Compound & Space group & Method & Remark & Result \\
\hline
Ba5Ca3Mg2Se10 & #6 & ML-r2SCAN+rVV10 & without LO-TO splitting & highest optical phonon frequency at Γ 302 1/cm \\
Zr5Ti10FeW2 & #38 & ML-r2SCAN+rVV10 & - & bulk modulus B 121 GPa \\
Rb2Ce2NpSe6 & #12 & ML-HSE06 & - & predicted band gap 1.97 eV \\
NbPd3 on In2AsP(001) & - & ML-r2SCAN with HSE06 band edges & this method failed a lab check & Schottky barrier Φn 0.02 eV \\
Cs7Sr4(N3)15 & P-1 & ML-r2SCAN & - & CBM effective mass 4.6 m_e \\
Sc3Cu3Sb4Os3 & P-31m & ML-r2SCAN & - & formation energy from the elements -0.31 eV per atom \\
Zr3Mn6In3FeSe15 & #5 & ML-r2SCAN & - & elastic shear modulus 15.4 GPa \\
SrNiCo2F8 & #10 & ML-r2SCAN+U and HSE06 & - & static dielectric constant κ 7.3 \\
ordered Zn1.5Mg0.5Pd7 & #160 & ML-r2SCAN & - & ħω_p 4.57 eV \\
Sr2InRh3O8 & #160 & ML-r2SCAN & without LO-TO splitting & highest optical phonon frequency at Γ 615 1/cm \\
AgIn3Sb2Se2 & #115 & ML-r2SCAN & - & formation energy from the elements -0.37 eV per atom \\
Au3Cu on AlN(0001) & - & ML-r2SCAN with HSE06 band edges & this method failed a lab check & Schottky barrier Φn 2.40 eV \\